Learned estimates of DFT results for known or invented materials

Calculations on WSi2(001) covered by Cr(110) with ML-r2SCAN+rVV10 (remark: this method failed a lab check) yield an interface separation energy of 4.22 J m⁻². Calculations on N-terminated tungsten carbide-structured TaN(0001) covered by Li(110) with ML-r2SCAN+rVV10 (remark: this method failed a lab check) yield an interface separation energy of 4.04 J m⁻². With ML-r2SCAN+rVV10, we obtain for Y-terminated YB2(11−21) covered by CuZn(110) (remark: this method failed a lab check) an interface separation energy of 2.27 J m⁻². Calculations on Ta2O5(100) covered by La(111) with ML-r2SCAN+rVV10 (remark: this method failed a lab check) yield an interface separation energy of 2.10 J m⁻². With ML-r2SCAN+rVV10, we obtain for MgAl2O4(001) covered by V(110) (remark: this method failed a lab check) an interface separation energy of 1.23 J m⁻². Calculations on TiAl-terminated Ti3AlN(001) covered by RuAl(110) with ML-r2SCAN+rVV10 (remark: this method failed a lab check) yield an interface separation energy of 4.02 J m⁻². Calculations on Pb(111) on V-ended VB2(0001) (aluminium diboride structure) with ML-r2SCAN+rVV10 (remark: this method failed a lab check) yield an interface separation energy of 2.81 J m⁻². Calculations on W(110) on ZnWO4(010) (wolframite structure) with ML-r2SCAN+rVV10 (remark: this method failed a lab check) yield an interface separation energy of 1.65 J m⁻². With ML-r2SCAN+rVV10, we obtain for MgO(001) covered by Li(110) (remark: this method failed a lab check) an interface separation energy of 0.59 J m⁻². With ML-r2SCAN+rVV10, we obtain for KTaO3(110) covered by Pt(111) (remark: this method failed a lab check) an interface separation energy of 0.90 J m⁻². With ML-r2SCAN+rVV10, we obtain for Hf-terminated HfB2(0001) covered by Pb(001) (remark: this method failed a lab check) an interface separation energy of 2.52 J m⁻². Calculations on Re(0001) on SrMoO4(001) (scheelite structure) with ML-r2SCAN+rVV10 (remark: this method failed a lab check) yield an interface separation energy of 1.08 J m⁻². With ML-r2SCAN+rVV10, we obtain for WSi2(001) covered by Cd(0001) (remark: this method failed a lab check) an interface separation energy of 1.54 J m⁻². Calculations on BaF2(110) covered by La(111) with ML-r2SCAN+rVV10 (remark: this method failed a lab check) yield an interface separation energy of 0.69 J m⁻². With ML-r2SCAN+rVV10, we obtain for ZnO(11−20) covered by Y(0001) (remark: this method failed a lab check) an interface separation energy of 3.05 J m⁻². With ML-r2SCAN+rVV10, we obtain for BeAl2O4(100) covered by Bi(0001) (remark: this method failed a lab check) an interface separation energy of 0.57 J m⁻². With ML-r2SCAN+rVV10, we obtain for MgF2(101) covered by Cu(001) (remark: this method failed a lab check) an interface separation energy of 0.55 J m⁻². Calculations on Ce(111) on Hf-ended SrHfO3(101) (orthorhombic perovskite structure) with ML-r2SCAN+rVV10 (remark: this method failed a lab check) yield an interface separation energy of 1.74 J m⁻². With ML-r2SCAN+rVV10, we obtain for NbO(110) covered by K(110) (remark: this method failed a lab check) an interface separation energy of 1.04 J m⁻². With ML-r2SCAN+rVV10, we obtain for diamond-structured C(001) covered by Nb(110) (remark: this method failed a lab check) an interface separation energy of 4.38 J m⁻². With ML-r2SCAN+rVV10, we obtain for BaO(110) covered by In(101) (remark: this method failed a lab check) an interface separation energy of 1.11 J m⁻². With ML-r2SCAN+rVV10, we obtain for LiTaO3(11−20) covered by Cu(111) (remark: this method failed a lab check) an interface separation energy of 1.02 J m⁻². Calculations on Au(001) on WSi2(101) (molybdenum disilicide structure) with ML-r2SCAN+rVV10 (remark: this method failed a lab check) yield an interface separation energy of 2.84 J m⁻². Calculations on Sc2Si2O7(110) covered by Cr(110) with ML-r2SCAN+rVV10 (remark: this method failed a lab check) yield an interface separation energy of 1.52 J m⁻².